Machine-learning estimates, not calculations

estimated r2SCAN+rVV10 gives tetragonal YSi2(001)/anti-ThCr2Si2-type Gd2BiO2(001) a W_sep of 2.34 J/m^2.
estimated r2SCAN+rVV10 predicts that I41/amd Sn(100) on P63/mmc Ti2AlC(0001) has a W_sep of 3.36 J/m^2.
estimated r2SCAN+rVV10 predicts that In(101) bonded to Si-terminated Mo5Si3(110) (W5Si3 structure) (remark: this method has passed no lab check, and failed one on pairs that react) has a W_sep of 1.47 J/m^2.
estimated r2SCAN+rVV10 gives Ni(001) bonded to TaC(110) (rock salt structure) (remark: this method has passed no lab check, and failed one on pairs that react) a W_sep of 4.76 J/m^2.
estimated r2SCAN+rVV10 predicts that R-3c GaF3(10-14) on I23 Bi12GeO20(110) has a W_sep of 0.97 J/m^2.
estimated r2SCAN+rVV10 predicts that cubic ZrMo2(111)/hexagonal TaSi2(10-11) has a W_sep of 4.84 J/m^2.
estimated r2SCAN+rVV10 predicts that monoclinic Co2Al9(001)/CsCl-type ErMg(100) has a W_sep of 2.98 J/m^2.
estimated r2SCAN+rVV10 predicts that Pb(111) bonded to MoN(10−10) (δ-MoN structure) (remark: this method has passed no lab check, and failed one on pairs that react) has a W_sep of 0.98 J/m^2.
estimated r2SCAN+rVV10 predicts that γ-Ni(110)/hexagonal Na3P(10-10) (remark: this method failed a lab check: work of separation) has a W_sep of 1.8 J/m^2.
estimated r2SCAN+rVV10 predicts that cubic SrSe(100)/TiO2(100) (P4_2/mnm) has a W_sep of 0.72 J/m^2.
estimated r2SCAN+rVV10 gives P-6m2 NbN(10-11) on P63/mmc V2AlC(0001) a W_sep of 4.13 J/m^2.
estimated r2SCAN+rVV10 predicts that P63/mmc Ti(10-11) on P63/mmc Re(10-11) has a W_sep of 5.85 J/m^2.
estimated r2SCAN+rVV10 predicts that TaN(10-11) (P-62m)/body-centered cubic Ta(110) has a W_sep of 4.42 J/m^2.
estimated r2SCAN+rVV10 predicts that CuAu-type NbIr(100)/tetragonal Cu2ZnSiTe4(001) (remark: this method failed a lab check: work of separation) has a W_sep of 2.14 J/m^2.
estimated r2SCAN+rVV10 gives hexagonal Mo2GaC(0001)/monoclinic AlNbO4(001) (remark: this method failed a lab check: work of separation) a W_sep of 1.98 J/m^2.
estimated r2SCAN+rVV10 gives P6/mmm TiB2(10-11) on F-43m SiC(100) (remark: this method failed a lab check: work of separation) a W_sep of 5.13 J/m^2.
estimated r2SCAN+rVV10 predicts that Au(001) bonded to Ti2N(101) (anti-rutile structure) (remark: this method has passed no lab check, and failed one on pairs that react) has a W_sep of 3.2 J/m^2.
estimated r2SCAN+rVV10 gives P-31m Ta2N(11-2-1) on F-43m CuI(110) (remark: this method failed a lab check: work of separation) a W_sep of 1.52 J/m^2.
estimated r2SCAN+rVV10 gives cubic Yb(100)/hexagonal Cr2AlC(0001) a W_sep of 2.41 J/m^2.
estimated r2SCAN+rVV10 predicts that orthorhombic WTe2(001)/hexagonal Cd(10-10) has a W_sep of 0.5 J/m^2.
estimated r2SCAN+rVV10 gives R-3m Bi2Te2S(0001) on C2/c YNbO4(010) a W_sep of 0.28 J/m^2.
estimated r2SCAN+rVV10 predicts that B2 SmRh(110)/monoclinic Nb6C5(11-1) has a W_sep of 3.07 J/m^2.
estimated r2SCAN+rVV10 gives P63/mmc MoSe2(0001) on R-3m RbTbSe2(0001) a W_sep of 0.27 J/m^2.
estimated r2SCAN+rVV10 predicts that tetragonal TaO2(100)/body-centered cubic K(111) has a W_sep of 1.03 J/m^2.
estimated r2SCAN+rVV10 predicts that NiAs-type RhTe(10-10)/orthorhombic InGaN2(100) [wurtzite (11-20)] (remark: this method failed a lab check: work of separation) has a W_sep of 0.65 J/m^2.
estimated r2SCAN+rVV10 gives P4/mmm Sr2Nb5O9(001) on Fm-3m ThSe(100) a W_sep of 2.1 J/m^2.
estimated r2SCAN+rVV10 gives face-centered cubic Au(111)/cubic Ni3Ge(100) a W_sep of 3.7 J/m^2.
estimated r2SCAN+rVV10 gives cubic CsCl(100)/monoclinic BiVO4(010) a W_sep of 0.22 J/m^2.
estimated r2SCAN+rVV10 gives Be(0001) bonded to SrO(001) (rock salt structure) (remark: this method failed a lab check: a work of adhesion's change between two substrates) a W_sep of 0.75 J/m^2.
estimated r2SCAN+rVV10 predicts that P63/mmc Mo2GaC(0001) on R-3m Bi2Se3(0001) (remark: this method failed a lab check: work of separation) has a W_sep of 2.6 J/m^2.
estimated r2SCAN+rVV10 predicts that hexagonal LiPd(10-10)/monoclinic Ni3Sn4(20-1) has a W_sep of 2.73 J/m^2.
estimated r2SCAN+rVV10 gives hexagonal NbB2(11-20)/orthorhombic BaPd(010) a W_sep of 1.73 J/m^2.